1. amorphous Ta78Y14La8 oxide: ML-r2SCAN+rVV10 (remark: a learned potential made the glass) Young's modulus E 92 GPa
2. amorphous Co63Ta20Cu17: ML-r²SCAN (remark: a learned potential made the glass; the modulus is about 15% above a fully relaxed glass's) Young's modulus E 155 GPa